## amorphous Si65Sc35 oxynitride with 33% N
ML-r²SCAN results
remark: a learned potential made the glass
estimated bandgap with tail states: 3.17 eV

## ordered SrTe$_{0.5}$Se$_{2.5}$ in #8
ML-r2SCAN and r2SCAN+rVV10 results
ε$_{s}$: 24.3

## K$_{0.5}$Ag$_{0.5}$SbO$_{3}$/KNbO$_{3}$ heterojunction, (001) orientation, at the in-plane lattice constant of Y$_{0.5}$Bi$_{0.5}$Sc$_{0.5}$Lu$_{0.5}$O$_{3}$
an ML model of a dielectric-dependent hybrid + SOC results
remark: this method failed a lab check
VBO (K$_{0.5}$Ag$_{0.5}$SbO$_{3}$ relative to KNbO$_{3}$): 0.28 eV

## amorphous 59.2TiO$_{2}$–23.9Ta$_{2}$O$_{5}$–16.9Nb$_{2}$O$_{5}$ (mol%)
ML-r2SCAN+rVV10 results
remark: a learned potential made the glass
elastic modulus (E): 94 GPa